Estimates for ideal, clean interfaces

ZnGa<sub>2</sub>O<sub>4</sub>(001) with a K(110) overlayer by ML-estimated r²SCAN+rVV10 (remark: this method failed a lab check: a work of adhesion's change between two substrates) -> ideal work of separation (W<sub>sep</sub>) 1.1 J/m^2